{"compound": "DyPt2Si2", "space_group": "I4/mmm", "system": "(103) surface", "method": "ML-r2SCAN", "electron work function [eV]": 4.28}
{"compound": "LaGaO3/K0.5Na0.5NbO3 on K0.5Na0.5Ta0.5Nb0.5O3(001)", "method": "an ML model of a dielectric-dependent hybrid + SOC", "remark": "this method failed a lab check", "conduction band discontinuity ΔE_c (positive if higher in K0.5Na0.5NbO3) [eV]": -2.51}
{"compound": "Al3 As4 Ga1", "space_group": "No. 215", "system": "substitutional O on the As site", "method": "ML-r²SCAN with HSE06 band edges", "remark": "further charges may be stable", "trap level E_t − E_v (0/-) [eV]": 1.29}
{"compound": "Cr8 Hf3 Mn1 N4 Zn4", "space_group": "No. 59", "method": "ML-r2SCAN", "modulus of rigidity [GPa]": 106}
{"compound": "Cu2 Sn1 Y2", "space_group": "No. 71", "method": "ML-r2SCAN", "predicted electronic band gap [eV]": 0.00}
{"compound": "Cd1 Hg2 In2 Te8", "space_group": "No. 141", "system": "(111) surface, from the bulk band edges", "method": "ML-HSE06", "ionization energy [eV]": 5.38}
{"compound": "C1 O4 Tl4", "space_group": "No. 12", "system": "O vacancy defect", "method": "ML-HSE06", "remark": "further charges may be stable", "trap level E_t − E_v (+/0) [eV]": 1.42}
{"compound": "Sb-Se-Ge-Si glass (29 at.% Se, 21 at.% Ge and 15 at.% Si, balance Sb)", "method": "an ML model of a learned potential", "mass density ρ_m [g/cm³]": 4.73}
{"compound": "S1 Sc2 Si2 Sr1 Y2", "space_group": "No. 123", "method": "ML-vdW-DF-cx", "ΔH_f [eV/atom]": -0.98}
{"compound": "F9 K3 Mg2 Ni1", "space_group": "No. 164", "method": "ML-r²SCAN+U", "hole effective mass [mₑ]": 16.3}
{"compound": "O3 Sb1 Y1", "space_group": "No. 10", "system": "Y vacancy migration, ion charge: 3, path: the easiest", "method": "ML-HSE06 on a learned potential's paths", "barrier height for migration [eV]": 1.97}
{"compound": "aluminum lanthanum tantalum hafnium oxide glass (Al0.58La0.29Ta0.1Hf0.03O1.615)", "method": "ML-r²SCAN+rVV10", "remark": "a learned potential made the glass", "ΔE_form [eV/atom]": -3.41}